ML-DFT-r2SCAN predicts that Cs2Rb3NpO6 (R3m) has an electron effective mass of 38 m0.
ML-DFT-r2SCAN predicts that bismuth oxysulphide (P-3c1) has a m_h of 0.92 m0.